Values estimated by a neural network.

| formula | space group | system | method | remark | result |
|---|---|---|---|---|---|
| melt-quenched amorphous Si–Y–La–O–N (15.7 at.% Si, 12.6 at.% Y, 9.9 at.% La, 55 at.% O and 6.8 at.% N) | - | - | ML-r²SCAN | a learned potential made the glass | formation energy per atom -3.2 eV atom⁻¹ |
| MgHfN2 | I-42d | - | ML-r²SCAN | - | electronic contribution to the dielectric constant from r2SCAN 5.2 |
| tetragonal Er₂Pd₂Sn | P4/mbm, No. 127 | (310) surface plane | ML-r²SCAN | - | specific surface energy 1.2 J m⁻² |
| amorphous Si56B20Ce13La11 oxynitride with 42% N | - | - | ML-r2SCAN+rVV10 | a learned potential made the glass | formation energy per atom -2.2 eV atom⁻¹ |
| Mg₃Zr on top of amorphous HfSiO₄ | - | - | ML-r²SCAN | a learned potential made the glass; this method failed a lab check | effective work function (EWF) 3.7 eV |
| trigonal ordered Hf₀.₁₂₅Zr₀.₈₇₅NiN₂ | P3m1, No. 156 | - | ML-r²SCAN | - | bulk modulus B 213 GPa |
| BaZnF₄ (010) covered by Cu₂ZnSiS₄ (010) | - | - | ML-r2SCAN+rVV10 with HSE06 band edges | - | valence-band offset (film minus the substrate) 3.9 eV |
| rhombohedral CaCu₂Te₂ | R3̄m, No. 166 | - | ML-r²SCAN | - | shear modulus G 24 GPa |
| cubic Ba₄Mo₃S₇ | Fm3̄m, No. 225 | (100) surface plane | ML-r²SCAN | - | ionization potential 3.1 eV |
| InAlP (75% In)/AlGaP (68.75% Al) heterojunction, strained to GaAs (001) | - | - | ML-HSE06 with spin–orbit coupling | this method failed a lab check | valence-band offset (first layer minus the second layer) 0.2 eV |
| Ga2GeSe4 | P-3m1 | Zn on Ga's site, in the growth that favours it most | ML-r2SCAN with HSE06 band edges | further charges may be stable | formation energy with the Fermi level at midgap -0.2 eV |
| melt-quenched amorphous Si₂₆Ti₇.₃O₆₆.₇ | - | - | ML-r2SCAN+rVV10 | a learned potential made the glass | mass per unit volume 2.4 g/cc |